Rough figures, taken from calculations and perturbed at random

At the approximate HSE06 level, sulfur on the carbon site paired with sulfur on the carbon site in 4H-silicon carbide shows an association energy for (S_C-S_C)^0 formed from S_C^0 + S_C^0 (energy released on pairing) of -0.04 eV.

At the approximate HSE06 level, magnesium on the hafnium site paired with nitrogen on the oxygen site in monoclinic hafnium oxide shows a transition level ε(+1/0) measured from the VBM of 2.51 eV.

According to approximate HSE06, silicon on the aluminum site paired with titanium on the aluminum site in corundum (alumina) has a transition level ε(-3/-4) measured from the VBM of 8.05 eV.